Learned estimates of DFT results for possibly hypothetical materials (not calculations).

According to ML-r2SCAN, Sr<sub>2</sub>ZrGaC in P4/mmm, no. 123 has an imaginary dielectric function ε<sub>2</sub> (interband only) at 2 eV of 12.4.
According to ML-r2SCAN, LaTa<sub>3</sub>Ru<sub>7</sub>PtPb<sub>2</sub> in Cm, no. 8 has an imaginary dielectric function ε<sub>2</sub> (interband only) at 2 eV of 28.0.
According to ML-r²SCAN+rVV10, Tm4S3 in P-3m1 has an imaginary dielectric function ε<sub>2</sub> (interband only) at 2 eV of 10.2.
At the ML-r2SCAN level, Pd<sub>2</sub>NbIn in P4/mmm, no. 123 shows an imaginary dielectric function ε<sub>2</sub> (interband only) at 2 eV of 13.8.
At the ML-r2SCAN level, Sr<sub>19</sub>Ca<sub>2</sub>Hg in P-4, no. 81 shows an imaginary dielectric function ε<sub>2</sub> (interband only) at 2 eV of 4.93.
At the ML-r2SCAN level, LaCuGaP2 in I4/mmm shows an imaginary dielectric function ε<sub>2</sub> (interband only) at 2 eV of 13.4.
At the ML-r2SCAN level, YHfAg<sub>2</sub> in P4/mmm, no. 123 shows an imaginary dielectric function ε<sub>2</sub> (interband only) at 2 eV of 10.8.
According to ML-r2SCAN, YPd<sub>2</sub>Al<sub>4</sub> in Immm, no. 71 has an imaginary dielectric function ε<sub>2</sub> (interband only) at 2 eV of 14.7.
At the ML-r2SCAN level, Ca<sub>3</sub>AuSn<sub>3</sub> in Imm2, no. 44 shows an imaginary dielectric function ε<sub>2</sub> (interband only) at 2 eV of 18.0.
At the ML-r2SCAN level, CaTm<sub>9</sub>In<sub>3</sub> in P-3, no. 147 shows an imaginary dielectric function ε<sub>2</sub> (interband only) at 2 eV of 18.3.
At the ML-r2SCAN level, Y<sub>9</sub>Ga<sub>21</sub>Pd<sub>4</sub>Pt<sub>8</sub> in Ama2, no. 40 shows an imaginary dielectric function ε<sub>2</sub> (interband only) at 2 eV of 20.5.
According to ML-r²SCAN+rVV10, Bi<sub>4</sub>SbTeSe<sub>2</sub> in Imma, no. 74 has an imaginary dielectric function ε<sub>2</sub> (interband only) at 2 eV of 41.2.
According to ML-r2SCAN, CaCoCuAs<sub>2</sub> in I-4m2, no. 119 has an imaginary dielectric function ε<sub>2</sub> (interband only) at 2 eV of 13.3.
According to ML-r2SCAN, Y<sub>3</sub>Ge<sub>5</sub> in Cmcm, no. 63 has an imaginary dielectric function ε<sub>2</sub> (interband only) at 2 eV of 24.3.
According to ML-r²SCAN+rVV10, Ag<sub>3</sub>Te<sub>2</sub>Pb<sub>12</sub>Se<sub>6</sub>S in P2/m, no. 10 has an imaginary dielectric function ε<sub>2</sub> (interband only) at 2 eV of 26.1.
According to ML-r2SCAN, Zr<sub>2</sub>Be<sub>9</sub>Ni<sub>17</sub>Ge<sub>3</sub>Ru<sub>6</sub> in P4/nmm, no. 129 has an imaginary dielectric function ε<sub>2</sub> (interband only) at 2 eV of 23.3.